Estimated by a model fitted to DFT

- WC-type molybdenum phosphide (0001)/rhombohedral RbHoSe2(10-11) interface: surrogate r2SCAN+rVV10 (remark: this method failed a lab check: work of separation) interface separation energy 1.41 J/m²
- cubic thorium mononitride (100)/delafossite PtCoO2(01-12) interface: surrogate r2SCAN+rVV10 interface separation energy 3.19 J/m²
- L12 VIr3(100)/tetragonal copper aluminum disulfide (110) interface: surrogate r2SCAN+rVV10 (remark: this method failed a lab check: work of separation) interface separation energy 2.53 J/m²
- tetragonal cobalt distannide (110)/anti-PbCl2-type cesium sulfide (001) interface: surrogate r2SCAN+rVV10 (remark: this method failed a lab check: work of separation) interface separation energy 0.78 J/m²